Rough figures, taken from calculations and perturbed at random.

Modelling Ar migration by the interstitial mechanism in ZnS (F-43m, zinc-blende, charge 0) (remark: The lowest form's or the saddle's largest moves, in the smaller cell and then in HSE06, add up to over 0.8 Å, so HSE06's value is less sure) with approximate DFT-r2SCAN, one finds that the migration barrier for 3D percolation is 0.04 eV.
In the approximate DFT-r2SCAN description of Ta migration by the interstitial mechanism in BAs (F-43m, zinc-blende, charge +1), the migration barrier for 3D percolation is about 3.06 eV.
The approximate DFT-r2SCAN result for the barrier to migration along the (0 0 1) plane of diffusion of interstitial P in tungsten sulfide (WS₂) (P6₃/mmc, bulk 2H, charge state -1) is 1.93 eV.
Note that the approximate DFT-HSE06 migration barrier for 3D percolation for diffusion of interstitial Ta in zinc sulfide (ZnS) (F4̄3m, zinc-blende, charge state +2, unpaired electrons: 3) (remark: If the spin changes on the way, to 1 unpaired electrons, the barrier in r2SCAN could be as low as 1.21 eV; If the spin changes on the way, to 1 unpaired electrons, the barrier in HSE06 could be as low as 1.48 eV) is 1.75 eV.
For the migration barrier for 3D percolation of diffusion of interstitial N in W, approximate DFT-r2SCAN yields 1.0 eV.
Approximate DFT-r2SCAN puts the migration barrier height along [0 0 1] for diffusion of interstitial K in ZrSiO₄ (I4₁/amd, zircon-type, charge state +1) at 0.35 eV.
Property: migration barrier for 3D percolation; system: Ar migration by the interstitial mechanism in BeO (P63mc, wurtzite, charge 0); approximate DFT-r2SCAN value: about 1.56 eV.
Method: approximate DFT-HSE06; property: barrier to migration along the (0 0 1) plane; structure: diffusion of interstitial Br in titanium oxide (TiO₂) (I4₁/amd, anatase, charge state -1); value: 0.8 eV.
